Rough figures, taken from calculations and perturbed at random.

In approximate HSE06 + spin-orbit coupling, the segregation energy E_seg from the bulk associated with a-Ti0.50(Si,Ge)0.50/Si0.5Ge0.5 interface model 6 with As_Ge in plane 4 (site 3, first shell of 1 Ge and 3 Si) is -0.5 eV.
For the transition level ε(−1/+1) measured from the VBM of a complex of a Ge dopant on an Al site and an Y dopant on an Al site in sapphire (Al2O3), approximate r2SCAN yields 4.7 eV.
Approximate HSE06 predicts the transition level ε(0/+1) measured down from the CBM for a complex of a C dopant on an O site and interstitial K in alpha-quartz O2Si (P3221, #154) to be about 4.2 eV.
If approximate HSE06 is used for a complex of a C dopant on an O site and an O vacancy in monoclinic HfO2 (remark: C_O–v_O(+6) may not be converged), the resulting complex binding energy for C_O⁺⁴ + V_O⁺² ⇌ (C_O-V_O)⁺⁶ (positive if bound) is -0.4 eV.
For reference, the approximate HSE06 transition level ε(−1/0) measured from the VBM for a complex of a Li dopant on an Al site and a Sc dopant on an Al site in aluminum nitride AlN is about 1.6 eV.
Turning to substitutional Ga on Si site 2 of plane 2, with 4 Si nearest neighbors, in sample 3 of an amorphous Ni0.50Si0.50 contact to Si, the approximate HSE06 + spin-orbit coupling segregation energy E_seg from the bulk amounts to -0.7 eV.
System: a complex of a B dopant on a Si site and a P dopant on a Si site in beta-N4Si3 (P63/m, #176) (remark: some electrons of B_Si–P_Si(-4) may be the host's own; B_Si–P_Si(-4) may not be converged); functional: approximate HSE06; metastable transition level ε(−4/−3) measured from the VBM: about 5.7 eV.
[approximate r²SCAN with HSE06 band edges] The p-SBH for the Ru2Si/Si(111) interface, with Cl segregated at the interface (remark: this method failed its lab check) is about 1.02 eV.
Checked the approximate r²SCAN+rVV10 with HSE06 band edges n-SBH for a Nb(110) coating on Mg-terminated cubic perovskite-type KMgF3(001) and got about 3.0 eV.
